Predictions of a model fitted to DFT for known or invented materials.

Ga4GeSb2Se [I-42m] / ML-r2SCAN / predicted band gap 0.35 eV